{"compound": "K3SbTe3", "space_group": "P213", "system": "neutral Sb monovacancy, in the antimony-rich limit", "method": "ML-r²SCAN+rVV10", "defect formation energy [eV]": 1.8}
{"compound": "orthorhombic SrSnO3(001)/cubic SrN2O6(110)", "method": "ML-r²SCAN+rVV10 with HSE06 band edges", "valence band lineup (SrSnO3 measured from SrN2O6) [eV]": 1.5}
{"compound": "ML WSi2N4 supported on V(110)", "method": "ML-r²SCAN+rVV10 with HSE06 band edges", "remark": "this method failed a lab check", "n-type SBH [eV]": 0.5}
{"compound": "Be in hcp Co at 400 K", "method": "ML-DFT-r2SCAN", "free energy change per solute atom on segregation from the bulk to grain boundaries [eV]": -0.3}
{"compound": "PdCu3/AlGaN2(000-1) interface", "method": "ML-r²SCAN with HSE06 band edges", "remark": "this method failed a lab check", "n-type SBH [eV]": 2.9}
{"compound": "C12H8FeMoY2O4", "space_group": "P21/m", "method": "ML-r²SCAN+rVV10", "heat of formation [eV atom⁻¹]": -0.7}
{"compound": "Ni15Sb2Te2", "space_group": "Amm2", "system": "Ni and Sb on each other's sites, charge: 0", "method": "ML-DFT-r2SCAN", "formation energy of a close antisite pair [eV]": 1.2}
{"compound": "AgH", "space_group": "Fm-3m", "system": "(100) surface", "method": "ML-DFT-r2SCAN", "workfunction [eV]": 4.6}
{"compound": "ZnBeGe2As4", "space_group": "I-4", "system": "C on the As site", "method": "ML-DFT-HSE06", "remark": "further charges may be stable", "acceptor ionization energy (0/-1) [eV]": 0.0}
{"compound": "amorphous Ta85Te15 oxide", "method": "ML-r²SCAN+rVV10", "remark": "a learned potential made the glass", "dens. [g/cc]": 7.2}
{"compound": "Al0.3125In0.6875P/Ge0.6875Si0.3125 heterojunction on a (001) Si substrate", "method": "ML-HSE06+SOC", "remark": "this method failed a lab check", "valence band lineup (In0.6875Al0.3125P measured from Si0.3125Ge0.6875) [eV]": -0.8}
{"compound": "Mg2LuLaSb2Te2", "space_group": "C2", "method": "ML-r²SCAN and r²SCAN+rVV10", "clamped-ion dielectric permittivity ε(∞)": 10}